{"compound": "ZnGa2TiO6", "space_group": "P1", "method": "ML-r2SCAN", "electron effective mass m* [m₀]": 2.20}
{"compound": "scandium zirconium tantalum phosphide Sc2ZrTaP5", "space_group": "P-1", "method": "ML-r2SCAN", "estimated band gap [eV]": 0.00}
{"compound": "Fm-3m HfO2(110) on P41212 Ti5Si4(001)", "method": "ML-r²SCAN+rVV10", "remark": "this method failed a lab check", "work of interfacial separation [J/m²]": 2.37}
{"compound": "TiV5N3", "space_group": "Cm", "method": "ML-r²SCAN, from the Fermi surface", "average Drude plasma frequency [eV]": 3.35}
{"compound": "sodium yttrium silver sulfide NaY2AgS4", "space_group": "Imma", "method": "ML-r2SCAN", "estimated band gap [eV]": 1.98}
{"compound": "strontium iron rhenium oxide Sr4Fe3ReO12", "space_group": "Im-3m", "method": "ML-r²SCAN+U", "remark": "without LO-TO splitting", "highest Γ-point phonon frequency [1/cm]": 818}
{"compound": "(Tc,Zr)Ox-inserted amorphous SiO2/HfO2 (inserted cations: 50% Tc, 50% Zr)", "method": "ML-r2SCAN", "remark": "a learned potential made the glass; this method failed a lab check; the HfO2 is largely crystalline", "threshold voltage shift ΔVth [V]": -0.204}
{"compound": "Bi (bismuth)", "space_group": "R-3m", "system": "isolated Cr solute atom", "method": "ML-r²SCAN+rVV10", "enthalpy of dissolution of the solute from its elemental form [eV]": 1.63}
{"compound": "praseodymium cobalt boride PrCoB", "space_group": "P4/nmm", "method": "ML-r2SCAN", "orientation-averaged linear expansion coefficient α(300 K) [×10⁻⁶ K⁻¹]": 9.0}
{"compound": "intermetallic La3Ti2GaSn3 (11-20)", "space_group": "P3m1", "method": "ML-RPBE", "COOH adsorption energy (RPBE) [eV]": -1.99}
{"compound": "Cr(110) on O-ended PtCoO2(0001) (delafossite structure)", "method": "ML-r²SCAN+rVV10", "remark": "this method failed a lab check", "work of separation (WoS) [J/m²]": 4.38}
{"compound": "C30H26MnN4O4S2", "space_group": "P-1", "method": "ML-r²SCAN+rVV10", "ΔEf [eV/atom]": -0.15}
{"compound": "C4H3BrN2", "space_group": "P21/c", "method": "ML-r2SCAN", "effective mass (holes) [m₀]": 4.5}
{"compound": "intermetallic HfScMnRu", "space_group": "F-43m", "system": "Hf_Sc + Sc_Hf antisite pair, charge: 0", "method": "ML-r2SCAN", "total energy change on exchanging the positions of two nearby atoms [eV]": -0.12}
{"compound": "intermetallic Ag3Hf2In2", "space_group": "C2/m", "method": "ML-r2SCAN", "estimated band gap [eV]": 0.00}
{"compound": "amorphous Al56Mg26Lu18 oxide", "method": "ML-r2SCAN", "remark": "a learned potential made the glass", "static dielectric constant": 10.0}
{"compound": "hexagonal Mo2GaC(0001) on cubic SiGe(110), coincidence cell 2", "method": "ML-r²SCAN+rVV10", "remark": "this method failed a lab check", "work of interfacial separation [J/m²]": 4.00}
{"compound": "Pt3Sn2Ge3P6", "space_group": "I-43m", "system": "temperature: 300", "method": "ML-r²SCAN+rVV10", "directionally averaged lattice thermal conductivity κl at 300 K for a monoisotopic composition (Peierls–Boltzmann equation, r2SCAN) [W/m·K]": 6.7}
{"compound": "PdSeO3", "space_group": "C2/m", "method": "ML-r²SCAN+rVV10", "remark": "without LO-TO splitting", "highest Γ-point phonon frequency [1/cm]": 806}
{"compound": "tetragonal Zr3Si(110) on rhombohedral NaYS2(0001)", "method": "ML-r²SCAN+rVV10", "remark": "this method failed a lab check", "work of interfacial separation [J/m²]": 1.09}
{"compound": "ζ-Fe2N-type W2C(101) contact on orthorhombic K2Se3(010)", "method": "ML-r²SCAN+rVV10 with HSE06 band edges", "remark": "this method failed a lab check", "electron injection barrier [eV]": 0.26}
{"compound": "amorphous yttrium silicon strontium oxynitride (Si/(Y+Si+Sr) = 0.37, Sr/(Y+Si+Sr) = 0.2, N/(N+O) = 0.2)", "method": "ML-HSE06", "remark": "a learned potential made the glass", "estimated electronic band gap taking tail states into account [eV]": 4.17}
{"compound": "CdGa2O4 (cadmium gallate)", "space_group": "Fd-3m", "system": "antisite Cd on the Ga sublattice (CdGa)", "method": "ML-HSE06", "remark": "further charges may be stable", "(0/1-) defect level above the top of the valence band [eV]": 0.82}
{"compound": "SrCo2Fe(AsO4)3", "space_group": "Cm", "method": "ML-r²SCAN+U", "effective mass (holes) [m₀]": 13.8}
{"compound": "SbGe2", "space_group": "I4/mmm", "system": "(001) surface", "method": "ML-RPBE", "adsorption energy of atomic hydrogen at the GGA-RPBE level [eV]": 0.31}
{"compound": "Rb2TaSBr5", "space_group": "I4mm", "method": "ML-HSE06+D3", "estimated band gap [eV]": 2.68}
{"compound": "MgCdO2", "space_group": "Pmmn", "system": "(111) surface", "method": "ML-r2SCAN", "ionisation energy [eV]": 5.04}
{"compound": "amorphous Ni0.76B0.13Ge0.11 alloy", "method": "ML-r2SCAN", "remark": "a learned potential made the glass; the modulus is about 15% above a fully relaxed glass's", "E [GPa]": 118}
{"compound": "(Te,Sc)Ox-inserted amorphous SiO2/HfO2 (inserted cations: 75% Te, 25% Sc)", "method": "ML-r2SCAN", "remark": "a learned potential made the glass; this method failed a lab check; the HfO2 is largely crystalline", "threshold voltage shift ΔVth [V]": -0.703}
{"compound": "solid solution of molybdenum in rhodium at a temperature of 750 K", "method": "ML-r2SCAN", "free energy of solute segregation to grain boundaries [eV]": -0.16}
{"compound": "C2H14F2Co2N2O10S2", "space_group": "P-1", "method": "ML-HSE06", "ε∞": 2.45}
{"compound": "barium zirconium tungsten oxide Ba2ZrWO6", "space_group": "Fm-3m", "system": "neutral W vacancy defect (VW), at the W-rich extreme", "method": "ML-r²SCAN+U", "E_f [eV]": 1.55}